Estimates for ideal, clean interfaces

ML-estimated r²SCAN+rVV10 run on titanium disilicide (001) (Cmcm) on tetragonal cadmium silicon arsenide (110) (remark: this method failed a lab check: work of separation) finished: work of separation per unit area = 1.3 J m-2
ML-estimated r²SCAN+rVV10 run on tetragonal dimolybdenum boride (001) on hexagonal Zr3Al3C5(0001) finished: work of separation per unit area = 3.4 J m-2
ML-estimated r²SCAN+rVV10 run on hexagonal yttrium diboride (10-11) on cubic strontium oxide (100) (remark: this method failed a lab check: work of separation) finished: work of separation per unit area = 0.8 J m-2
ML-estimated r²SCAN+rVV10 run on Pbcn V2C(111) on Fm-3m HfC(100) finished: work of separation per unit area = 3.6 J m-2